These calculated values have been blurred a little, so none is exact

approximate r2SCAN gives Ti-site Sn with an adjacent Ti vacancy in charge state -4 in TiO2 in P42/mnm (rutile) a migration enthalpy (along [0 0 1]) of 2.03 eV. approximate r2SCAN gives interstitial S diffusion in BN in P63/mmc (hexagonal, charge 0) a migration barrier (within the (0 0 1) plane) of 0.19 eV. approximate r2SCAN predicts that the interstitial Mn atom with charge +3 in crystalline InGaZnO4, with Ga and Zn ordered in rows (unpaired electrons: 4) (remark: In r2SCAN a form with the displaced host atom further from the guest, or the host further rearranged, lies up to 0.1 eV below the lowest compact form) has a migration barrier (along [0 1 0]) of 1.58 eV. approximate HSE06 gives Mg on interstitial sites in charge state +2 in BAs in F-43m (zinc-blende) a migration energy (in all three dimensions) of 1.79 eV.